Machine-learning estimates, not calculations

1. Cmcm CaPtO3(010) on I41/amd CaCrO4(101): estimated r2SCAN+rVV10 work of separation 2.04 J/m^2
2. P4/mmm MnAl(001) on P-43m Cu3NbSe4(100): estimated r2SCAN+rVV10 (remark: this method failed a lab check: work of separation) work of separation 1.51 J/m^2
3. tetragonal magnesium fluoride (110) deposited on orthorhombic gold(III) oxide (100): estimated r2SCAN+rVV10 work of separation 0.65 J/m^2
4. orthorhombic LaRh (001) deposited on hexagonal niobium nitride (10-12): estimated r2SCAN+rVV10 work of separation 3.75 J/m^2
5. cubic BaNbO₃ (111) deposited on trigonal Sb₂Te (0001): estimated r2SCAN+rVV10 work of separation 1.6 J/m^2
6. P4mm BaTiO3(210) on F-43m AlAs(110): estimated r2SCAN+rVV10 work of separation 1.01 J/m^2
7. tetragonal titanium aluminide (101) deposited on tetragonal hafnium oxide (100): estimated r2SCAN+rVV10 (remark: this method failed a lab check: work of separation) work of separation 1.76 J/m^2
8. hexagonal scandium diboride (10-11) deposited on cubic TmMg (110): estimated r2SCAN+rVV10 work of separation 2.75 J/m^2
9. hexagonal sodium peroxide (10-10) deposited on rock-salt holmium nitride (100): estimated r2SCAN+rVV10 work of separation 1.12 J/m^2
10. cubic ruthenium aluminide (111) deposited on wurtz-stannite Cu₂MgSiS₄ (010): estimated r2SCAN+rVV10 (remark: this method failed a lab check: work of separation) work of separation 1.97 J/m^2
11. brownmillerite barium indate (100) deposited on tetragonal silver indium sulfide (101): estimated r2SCAN+rVV10 work of separation 1.99 J/m^2
12. Fd-3m LaRu2(110) on P4mm PbTiO3(100): estimated r2SCAN+rVV10 (remark: this method failed a lab check: work of separation) work of separation 2.16 J/m^2
13. cubic lanthanum antimonide (100) deposited on orthorhombic Sr₂Sn (100): estimated r2SCAN+rVV10 (remark: this method failed a lab check: work of separation) work of separation 0.7 J/m^2
14. hexagonal YCu₅ (11-21) deposited on rock-salt sodium iodide (110): estimated r2SCAN+rVV10 (remark: this method failed a lab check: work of separation) work of separation 0.62 J/m^2
15. trigonal hafnium diselenide (0001) deposited on rhombohedral boron (10-11): estimated r2SCAN+rVV10 work of separation 1.1 J/m^2
16. hexagonal Mo₂GaC (10-10) deposited on cubic zinc sulfide (110): estimated r2SCAN+rVV10 (remark: this method failed a lab check: work of separation) work of separation 0.69 J/m^2
17. cubic lead titanate (100) deposited on cubic yttrium nitride (100): estimated r2SCAN+rVV10 work of separation 1.41 J/m^2
18. orthorhombic Ta₅B₆ (010) deposited on titanium dioxide (100) (P4₂/mnm): estimated r2SCAN+rVV10 (remark: this method failed a lab check: work of separation) work of separation 1.41 J/m^2
19. tetragonal titanium trialuminide (101) deposited on orthorhombic copper antimony disulfide (100): estimated r2SCAN+rVV10 (remark: this method failed a lab check: work of separation) work of separation 2 J/m^2
20. hexagonal lithium peroxide (0001) deposited on monoclinic manganese phosphorus trisulfide (001): estimated r2SCAN+rVV10 work of separation 0.45 J/m^2
21. hexagonal LiPd (0001) deposited on rhombohedral SnSb₂Te₄ (0001): estimated r2SCAN+rVV10 (remark: this method failed a lab check: work of separation) work of separation 1.47 J/m^2
22. Fm-3m Ir(100) on Fm-3m BaF2(110): estimated r2SCAN+rVV10 (remark: this method failed a lab check: work of separation) work of separation 0.54 J/m^2
23. hexagonal niobium diselenide (0001) deposited on C15 LuIr₂ (110): estimated r2SCAN+rVV10 work of separation 2.09 J/m^2
24. C49 zirconium disilicide (021) deposited on rock-salt magnesium oxide (100): estimated r2SCAN+rVV10 (remark: this method failed a lab check: work of separation) work of separation 0.67 J/m^2
25. P4/mbm Mo3B2(201) on Fdd2 Sr3P4(100): estimated r2SCAN+rVV10 (remark: this method failed a lab check: work of separation) work of separation 2.34 J/m^2
26. Cmcm TaB(010) on P42/mnm IrO2(101): estimated r2SCAN+rVV10 work of separation 5.56 J/m^2
27. P63/mmc Nb2GaC(0001) on F-43m GaSb(111)A: estimated r2SCAN+rVV10 (remark: this method failed a lab check: work of separation) work of separation 2.86 J/m^2
28. tetragonal SrNb₄O₆ (001) deposited on cubic niobium carbide (100): estimated r2SCAN+rVV10 work of separation 1.25 J/m^2
29. Pm-3m ScPd3(100) on R-3m PdCoO2(0001): estimated r2SCAN+rVV10 work of separation 4.53 J/m^2
30. hexagonal potassium arsenide (0001) deposited on P-AuBr (001): estimated r2SCAN+rVV10 work of separation 0.63 J/m^2
31. tetragonal iron platinum (001) deposited on α-Po (100): estimated r2SCAN+rVV10 work of separation 2.5 J/m^2
32. B₂₇-TiB (101) deposited on hexagonal Pt₂Si₃ (10-10): estimated r2SCAN+rVV10 work of separation 4.22 J/m^2